Surrogate-model predictions for known or invented materials (not first-principles results)

Calculations on Ca<sub>3</sub>ZnRhAu<sub>2</sub> [#1] with ML-DFT (r2SCAN) yield an ω<sub>p</sub>,max of 3.85 eV.
With ML-DFT (r2SCAN), we obtain for YZrNi4Cs2 [Amm2] an ω<sub>p</sub>,max of 3.10 eV.
With ML-r2SCAN+rVV10, we obtain for CuSnSbP [Cmmm] an ω<sub>p</sub>,max of 5.81 eV.
With ML-DFT (r2SCAN), we obtain for Fe<sub>4</sub>GaGe [#12] an ω<sub>p</sub>,max of 5.82 eV.